Estimates for ideal, clean interfaces

Mo$_3$Ga(110) covered by Co$_2$Si(100) by estimated r2SCAN+rVV10 => ideal work of separation 5.39 J/m^2
NbIr(101) covered by Ru(10-11) by estimated r2SCAN+rVV10 => ideal work of separation 5.67 J/m^2
SnO$_2$(100) covered by ZrSi$_2$(021) by estimated r2SCAN+rVV10 (remark: this method failed a lab check: work of separation) => ideal work of separation 2.1 J/m^2
WB$_2$(0001) covered by Ta$_5$N$_6$(0001) by estimated r2SCAN+rVV10 => ideal work of separation 3.51 J/m^2